Surrogate-model predictions (not calculations)

aluminum niobate (C2/m), Sn_Al defect by ML-r²SCAN, against HSE06's band edges → defect's deepest level, from the nearer band edge 0.81 eV